Approximate values: calculated results with some random noise added.

Our approximate r2SCAN meta-GGA estimate of the metastable acceptor ionization energy (1-/0) for the complex formed by an interstitial H atom and Mg at the Hf position (H_i–Mg_Hf) in HfO2 (Pca21, no. 29) is about 0.47 eV.
Question: For PtSe2 monolayer contacted by In(001), what is the rigid work of separation in approximate r2SCAN+rVV10? Answer: 0.54 J m-2.
In the approximate r2SCAN meta-GGA description of the complex formed by a substitutional Te impurity and a substitutional B impurity (Te_Si–B_Si) in diamond cubic Si (Fd-3m, no. 227), the lowest obtained energy ΔE_min at 4.52 Å defect spacing and charge +1, measured from the closest-pair configuration is 0.42 eV.
Entry for Ni migration by the interstitial mechanism in HfO2 (P21/c, monoclinic, charge 0): approximate HSE06 hybrid DFT barrier to migration along the (1 0 0) plane = 1.96 eV.
